Hf₂MoIn(001) surface [P4/mmm, no. 123] | ML-DFT-r2SCAN | surface formation energy: 1.53 J/m^2
Hf₃TlC(221) surface [Pm3̄m, no. 221] | ML-DFT-r2SCAN | surface formation energy: 2.01 J/m^2